Learned estimates of DFT results for possibly hypothetical materials (not simulated directly).

[ML-DFT (r2SCAN)] PaRb3Se8 in No. 22: r2SCAN electronic dielectric constant = 5.15
[ML-hybrid DFT (HSE06)] Ni5CuO6 in C2/m, (111) surface, from the bulk band edges: ionization energy = 5.40 eV